{"compound": "PtCuSnAl", "space_group": "Pmmm", "method": "ML-DFT-r2SCAN", "optical absorption per unit volume of a small spherical particle in water between 400 and 700 nm [μm²/μm³]": 16.0}
{"compound": "Ti3Ni20P6", "space_group": "#160", "method": "ML-DFT-r2SCAN", "optical absorption per unit volume of a small spherical particle in water between 400 and 700 nm [μm²/μm³]": 13.9}
{"compound": "ScCr2Ga", "space_group": "#123", "method": "ML-DFT-r2SCAN", "optical absorption per unit volume of a small spherical particle in water between 400 and 700 nm [μm²/μm³]": 12.2}
{"compound": "HfZr2ZnIr2Ga3", "space_group": "#38", "method": "ML-DFT-r2SCAN", "optical absorption per unit volume of a small spherical particle in water between 400 and 700 nm [μm²/μm³]": 11.6}
{"compound": "Nb5Ge2N", "space_group": "#140", "method": "ML-DFT-r2SCAN", "optical absorption per unit volume of a small spherical particle in water between 400 and 700 nm [μm²/μm³]": 13.4}
{"compound": "Y3Ag2Bi", "space_group": "#164", "method": "ML-DFT-r2SCAN", "optical absorption per unit volume of a small spherical particle in water between 400 and 700 nm [μm²/μm³]": 18.0}
{"compound": "La2Pt3CuSn4", "space_group": "#115", "method": "ML-DFT-r2SCAN", "optical absorption per unit volume of a small spherical particle in water between 400 and 700 nm [μm²/μm³]": 19.8}
{"compound": "Sm2Cu4As3P", "space_group": "R3m", "method": "ML-DFT-r2SCAN", "optical absorption per unit volume of a small spherical particle in water between 400 and 700 nm [μm²/μm³]": 13.0}
{"compound": "Hf3Zr4TiAs6P2", "space_group": "P-6m2", "method": "ML-DFT-r2SCAN", "optical absorption per unit volume of a small spherical particle in water between 400 and 700 nm [μm²/μm³]": 15.6}
{"compound": "LaNbSn2", "space_group": "#38", "method": "ML-DFT-r2SCAN", "optical absorption per unit volume of a small spherical particle in water between 400 and 700 nm [μm²/μm³]": 13.4}
{"compound": "YIrZn3", "space_group": "#107", "method": "ML-DFT-r2SCAN", "optical absorption per unit volume of a small spherical particle in water between 400 and 700 nm [μm²/μm³]": 20.5}
{"compound": "FeCuAuGa2", "space_group": "#129", "method": "ML-DFT-r2SCAN", "optical absorption per unit volume of a small spherical particle in water between 400 and 700 nm [μm²/μm³]": 14.1}
{"compound": "FeBe2Al4", "space_group": "#63", "method": "ML-DFT-r2SCAN", "optical absorption per unit volume of a small spherical particle in water between 400 and 700 nm [μm²/μm³]": 8.19}
{"compound": "Sn5O2", "space_group": "#15", "method": "ML-DFT-r2SCAN", "optical absorption per unit volume of a small spherical particle in water between 400 and 700 nm [μm²/μm³]": 11.4}
{"compound": "PrIr4Rh12", "space_group": "Im-3", "method": "ML-DFT-r2SCAN", "optical absorption per unit volume of a small spherical particle in water between 400 and 700 nm [μm²/μm³]": 8.60}
{"compound": "Sc6MnZn6In3Rh2", "space_group": "#164", "method": "ML-DFT-r2SCAN", "optical absorption per unit volume of a small spherical particle in water between 400 and 700 nm [μm²/μm³]": 16.4}
{"compound": "Ba3Y4B3Sb6", "space_group": "#12", "method": "ML-r²SCAN+rVV10", "optical absorption per unit volume of a small spherical particle in water between 400 and 700 nm [μm²/μm³]": 12.0}
{"compound": "La2Ag4InGa3", "space_group": "#115", "method": "ML-DFT-r2SCAN", "optical absorption per unit volume of a small spherical particle in water between 400 and 700 nm [μm²/μm³]": 25.0}
{"compound": "Sr2InGa2Bi4", "space_group": "#123", "method": "ML-r²SCAN+rVV10", "optical absorption per unit volume of a small spherical particle in water between 400 and 700 nm [μm²/μm³]": 13.3}
{"compound": "ordered FeSn0.5Ge0.5", "space_group": "#164", "method": "ML-DFT-r2SCAN", "optical absorption per unit volume of a small spherical particle in water between 400 and 700 nm [μm²/μm³]": 16.0}
{"compound": "Sr2Au2Ge3", "space_group": "#63", "method": "ML-DFT-r2SCAN", "optical absorption per unit volume of a small spherical particle in water between 400 and 700 nm [μm²/μm³]": 13.5}
{"compound": "NbNTeSe", "space_group": "#53", "method": "ML-r²SCAN+rVV10", "optical absorption per unit volume of a small spherical particle in water between 400 and 700 nm [μm²/μm³]": 11.3}
{"compound": "SrIn2SiP", "space_group": "I4mm", "method": "ML-DFT-r2SCAN", "optical absorption per unit volume of a small spherical particle in water between 400 and 700 nm [μm²/μm³]": 10.6}
{"compound": "Mg2Pt4Be3In", "space_group": "#166", "method": "ML-DFT-r2SCAN", "optical absorption per unit volume of a small spherical particle in water between 400 and 700 nm [μm²/μm³]": 21.5}
{"compound": "Nb4NiSb", "space_group": "#97", "method": "ML-DFT-r2SCAN", "optical absorption per unit volume of a small spherical particle in water between 400 and 700 nm [μm²/μm³]": 11.0}
{"compound": "Mg3Zr6Ga12Te3Pd7Au9", "space_group": "#115", "method": "ML-DFT-r2SCAN", "optical absorption per unit volume of a small spherical particle in water between 400 and 700 nm [μm²/μm³]": 14.8}
{"compound": "MgZr3Co2", "space_group": "P4/mmm", "method": "ML-DFT-r2SCAN", "optical absorption per unit volume of a small spherical particle in water between 400 and 700 nm [μm²/μm³]": 13.4}
{"compound": "Ca2Cu4Sn3Ge", "space_group": "#115", "method": "ML-DFT-r2SCAN", "optical absorption per unit volume of a small spherical particle in water between 400 and 700 nm [μm²/μm³]": 23.5}
{"compound": "ScTi2", "space_group": "#63", "method": "ML-DFT-r2SCAN", "optical absorption per unit volume of a small spherical particle in water between 400 and 700 nm [μm²/μm³]": 13.8}
{"compound": "Pd4NiPS2", "space_group": "P2/m", "method": "ML-r²SCAN+rVV10", "optical absorption per unit volume of a small spherical particle in water between 400 and 700 nm [μm²/μm³]": 20.3}
{"compound": "Th2Co2Al", "space_group": "#71", "method": "ML-DFT-r2SCAN", "optical absorption per unit volume of a small spherical particle in water between 400 and 700 nm [μm²/μm³]": 12.6}
{"compound": "Y2V2Si3", "space_group": "#63", "method": "ML-DFT-r2SCAN", "optical absorption per unit volume of a small spherical particle in water between 400 and 700 nm [μm²/μm³]": 13.8}